# Machine-learning estimates for real and hypothetical materials (not simulated directly)

monoclinic Sn19H16O (Cc) by ML-r2SCAN+rVV10 → ΔE_f 0.02 eV atom⁻¹
tetragonal ZrPd8 (I4/mmm) by ML-r2SCAN → B_0 181 GPa